Predictions of a model fitted to DFT for real and hypothetical materials (not simulated directly)

With ML-r2SCAN with HSE06 band edges, we obtain for ScNi2Ga on α-Ga2O3(0001) (remark: this method failed a lab check) a ΦBn of 0.05 eV. With ML-r2SCAN with HSE06 band edges, we obtain for CaSn3 on Si(001), with segregated Sn (remark: this method failed a lab check) a ΦBn of 0.28 eV. With ML-r2SCAN with HSE06 band edges, we obtain for the Sc3In/Ge(111) metal-semiconductor junction (remark: this method failed a lab check) a ΦBn of 0.37 eV. Calculations on AuGa on AlN(10-10) with ML-r2SCAN with HSE06 band edges (remark: this method failed a lab check) yield a ΦBn of 2.68 eV. With ML-r2SCAN with HSE06 band edges, we obtain for the VGe2/ZnSe(001) metal-semiconductor junction (remark: this method failed a lab check) a ΦBn of 1.10 eV. With ML-r2SCAN with HSE06 band edges, we obtain for the Rh2Sn/Si(111) metal-semiconductor junction, with P segregation (remark: this method failed a lab check) a ΦBn of 0.53 eV. Calculations on the ZrAl3/4H-SiC(0001) metal-semiconductor junction with ML-r2SCAN with HSE06 band edges (remark: this method failed a lab check) yield a ΦBn of 1.17 eV. Calculations on Sr5Ge3 on AlAs(001) with ML-r2SCAN with HSE06 band edges (remark: this method failed a lab check) yield a ΦBn of 0.77 eV. With ML-r2SCAN with HSE06 band edges, we obtain for the Nb6C5/AlGaN2(0001) metal-semiconductor junction (remark: this method failed a lab check) a ΦBn of 2.05 eV. Calculations on the LaNi3/Si(100) metal-semiconductor junction with ML-r2SCAN with HSE06 band edges (remark: this method failed a lab check) yield a ΦBn of 0.30 eV. With ML-r2SCAN with HSE06 band edges, we obtain for BaSi on ZnO(000-1) (remark: this method failed a lab check) a ΦBn of 0.03 eV. Calculations on V2C on GaSb(001) with ML-r2SCAN with HSE06 band edges (remark: this method failed a lab check) yield a ΦBn of 0.41 eV.